Estimated by a model fitted to DFT

With surrogate DFT-HSE06, we obtain for the Na_i-F_O associate in ferroelectric orthorhombic HfO2 a pair binding energy for (F_O–Na_i)⁺² formed from F_O⁺¹ + Na_i⁺¹ (energy released on pairing) of -0.14 eV.

Calculations on Se on C's site next to a vacancy of Si in 4H-SiC [P63mc] with estimated DFT-HSE06 yield a pair binding energy for (Se_C–V_Si)⁺¹ formed from Se_C⁺² + V_Si⁻¹ (energy released on pairing) of 3.79 eV.

With surrogate DFT-r2SCAN, we obtain for interstitial Cr diffusion in Si (doubly positive) a migration barrier of 0.9 eV.

Calculations on the O_i-Sc_Ga associate in beta-Ga2O3 [C2/m] with ML-DFT-HSE06 yield a pair binding energy for (Sc_Ga–O_i)⁺² formed from Sc_Ga⁰ + O_i⁺¹ + h⁺ (energy released on pairing) of 0.61 eV.